{"compound": "Sc4Zr3O12", "space_group": "P-1", "method": "ML-HSE06", "electronic permittivity": 4.27}